A fitted model's guesses for possibly hypothetical materials (not simulated directly).

Task: estimate the ML-r2SCAN+rVV10 result for glassy Hf₁₁Ge₁₆Sb₂₄Se₄₉ (remark: a learned potential made the glass).
Answer: formation energy -0.38 eV/atom